Learned estimates of DFT results (not first-principles results):

ML-r2SCAN predicts that a dilute solid solution of arsenic in elemental rhodium (Rh) (No. 225) has an enthalpy of solution from the pure element of -0.2 eV.
ML-HSE06 + SOC predicts that the junction between InAlP (In fraction 0.8125) and ZnSeTe (Te fraction 0.375) on a (110) InP substrate (remark: this method failed a lab check) has a barrier height for electrons going from the first layer to the second layer of 0.2 eV.
ML-r2SCAN+rVV10 predicts that NiAl (110) on wurtzite-structured BeO (112̄0) (remark: this method failed a lab check) has a work of separation (WoS) of 0.6 J/m2.
ML-r2SCAN+rVV10 with HSE06 band edges predicts that R3m InGaZnO₄ (112̄0) on P4₂/nmc ZrO₂ (001) has a barrier height for holes going from the film to the substrate of 0.8 eV.
ML-r2SCAN gives Ta4SiB4 (Immm) an elastic shear modulus of 194 GPa.
ML-r2SCAN predicts that K₂MgSn (No. 1) (temperature: 300) has an average LTC at 300 K excluding isotope scattering, from r2SCAN Boltzmann transport calculations of 0.6 W m⁻¹ K⁻¹.
ML-HSE06 gives the (100) surface of NiSb2F12 (P-1) (from the bulk band edges) an IP of 11.7 eV.
ML-HSE06 predicts that Sr₂CrTaO₆ (No. 87) has an optical permittivity ε_opt of 4.4.
ML-r2SCAN gives KLaP₂S₆ (No. 2) a formation energy per atom of -1.2 eV/atom.
ML-r2SCAN+rVV10 gives Cr (110) on baryte-structured BaSO₄ (001) (remark: this method failed a lab check) a work of separation (WoS) of 0.7 J/m2.
ML-r2SCAN gives a Pd₃Ta/a-ZrO₂ stack (remark: a learned potential made the glass) a work of separation W_sep without relaxation of 1.7 J/m2.
ML-r2SCAN predicts that Ca6PdO8 (Fm-3m) has a hole eff. mass of 2.4 m₀.
ML-r2SCAN gives the (001) surface of Zr3CoZn (P4mm) an electron work function of 4.1 eV.
ML-r2SCAN with hybrid band edges predicts that the a-Nd₀.₆Ta₀.₄O₁.₉/InGaAs₂ heterojunction (remark: a learned potential made the glass; this method failed a lab check; 4f levels left out) has a conduction band offset (insulator relative to the semiconductor) of 2.7 eV.
ML-r2SCAN predicts that the La–Ni antisite pair in LaZr₂NiGe₃ (No. 8) (charge: 0) has a formation energy of a close antisite pair of 4.1 eV.
ML-r2SCAN gives BiSc on amorphous Al2O3 (remark: a learned potential made the glass) a work of separation W_sep without relaxation of 1.5 J/m2.
ML-r2SCAN+U gives Hf₈Al₇GaO₂₈ (No. 83) an average electron effective mass of 1.6 m₀.
ML-r2SCAN+U gives NaCeP₄O₁₂(201̄) (No. 15) (from the bulk band edges) an IP of 6.3 eV.
ML-r2SCAN gives a dilute solid solution of niobium in titanium (Ti) (No. 194) an enthalpy of solution from the pure element of 0.4 eV.
ML-r2SCAN+D3 predicts that amorphous Ge₂₁As₉Sb₁₁Te₁₉Se₄₀ (remark: a learned potential made the glass) has an estimated band gap excluding tail states of 1.4 eV.
ML-r2SCAN+rVV10 gives P6̄m2 TaN (101̄1) on a Fm3̄m HoN (100) substrate (remark: this method failed a lab check) a work of interfacial separation of 2.8 J/m2.
ML-r2SCAN+U gives Cr8Hf7SnF48 (I4/mmm) a formation energy per atom of -3.5 eV/atom.
ML-r2SCAN+rVV10 with HSE06 band edges predicts that the Cr (110)/1L PtTe₂ junction (remark: this method failed a lab check) has an Ec − EF at the interface of 1.0 eV.
ML-r2SCAN predicts that a crystalline Ti₃WN₄/a-Al₂O₃ stack (remark: a learned potential made the glass; this method failed a lab check) has a Φm,eff of 3.4 eV.
ML-r2SCAN+rVV10 gives Ba₂SnSb₃(111) (No. 6) an E_surf of 0.5 J/m2.
ML-PBEsol gives CsHo₂Te₃ (No. 164) a room-temperature resistivity of 55 μΩ·cm.
ML-r2SCAN+rVV10 gives amorphous W₈₂Ge₇S₁₁ (remark: a learned potential made the glass) a Young's modulus of 188 GPa.
ML-HSE06 + SOC gives the junction between InAlAs (In fraction 0.875) and Al₀.₇₅Ga₀.₂₅As₀.₅₆₂₅Sb₀.₄₃₇₅ on a (001) InAs substrate (remark: this method failed a lab check) a barrier height for holes going from the first layer to the second layer of -0.2 eV.
ML-r2SCAN+rVV10 gives P6/mmm ScB₂ (112̄0) on a P6/mmm YSi₂ (101̄0) substrate (remark: this method failed a lab check) a work of interfacial separation of 2.8 J/m2.
ML-r2SCAN+rVV10 with HSE06 band edges gives the ZrN (100)/1L MoS₂ junction (remark: this method failed a lab check) an Ec − EF at the interface of 0.2 eV.
ML-r2SCAN+rVV10 with HSE06 band edges gives C2/c VS₄ (111̄) on P6₃/mmc MoTe₂ (0001) a barrier height for holes going from the film to the substrate of -0.4 eV.
ML-r2SCANh gives MgBe₃Te₄ (No. 121) a static relative permittivity of 8.